These calculated values have been blurred a little, so none is exact

Formula; Symmetry; System; Theory; Remark; Result
crystalline InGaZnO4, with Ga and Zn ordered in rows; -; substitutional Hf on the In site next to the F_O substitutional defect; approximate HSE06; -; neutral complex dissociation energy -0.39 eV
HfZrO4; Pc; Ta on the Hf sublattice with the N-on-O substitution as its nearest neighbour, an ordered alloy; approximate HSE06; "the host may rearrange around N_O–Ta_Hf(+6); N_O–Ta_Hf(+6) may not be converged; the host may rearrange around N_O(+7); N_O(+7) may not be converged"; equilibrium binding energy at the host's own trapped hole's level -0.98 eV
rutile SnO2; -; In on Sn's site next to Nb on Sn's site; approximate HSE06; -; binding energy of the complex formed via In_Sn(0) + Nb_Sn(+1) → In_Sn–Nb_Sn(+1) 0.27 eV
zinc-blende GaAs; F-43m; first-neighbour pair formed by Te on the As sublattice and the S_As substitutional defect; approximate HSE06; the host may rearrange around S_As–Te_As(0); charge-neutral pair binding energy -0.34 eV
θ-Al2O3; -; Mg substituting for Al paired with a vacant O site; approximate HSE06; -; neutral binding energy 3.46 eV
zinc-blende BN; -; S in place of one N atom next to a Si atom occupying a B site; approximate HSE06; -; pair binding energy (S_N(+1) + Si_B(0) → S_N–Si_B(+1)) -0.49 eV
β-Si3N4; -; substitutional C on the N site as a nearest neighbour of an extra O atom between lattice sites; approximate HSE06; the host may rearrange around O_i(-2); pair binding energy for a Fermi level at mid-gap 1.85 eV
silicon; -; 1NN complex of Bi substituting for Si with the Pt-on-Si substitution; approximate HSE06; -; energy gain upon Bi_Si(+1) + Pt_Si(-1) → Bi_Si–Pt_Si(0) 0.47 eV
MgO; Fm-3m; H_i-H_i pair; approximate HSE06; -; binding energy (positive if they attract) (Fermi level at the valence band's top) -0.4 eV
beta-Ga2O3; -; N in place of one O atom paired with a H_i interstitial; approximate HSE06; -; binding energy for E_F pinned at the conduction band's bottom 1.46 eV
4H-SiC; P63mc; complex of arsenic in place of one silicon atom and scandium substituting for silicon; approximate HSE06; -; energy released by the reaction As_Si(+1) + Sc_Si(0) → As_Si–Sc_Si(+1) 0.05 eV
wurtzite GaN; -; single Mn atom replacing Ga with one Ge atom in place of a host Ga atom as its nearest neighbour; approximate HSE06; -; binding energy (attraction positive) for Ge_Ga(+1) + Mn_Ga(-1) → Ge_Ga–Mn_Ga(0) -0.07 eV